# Approximate values from a learned model for real and hypothetical materials (not first-principles results)

ML-r2SCAN+rVV10 with HSE06 band edges gives trigonal Nd2O2S(0001) covered by cubic Cu3Au(111) (remark: this method failed a lab check; 4f levels left out) an n-type barrier height of 1.62 eV.
ML-r²SCAN gives Sc7TaMo12O48 in P1 an incompressibility of 33.5 GPa.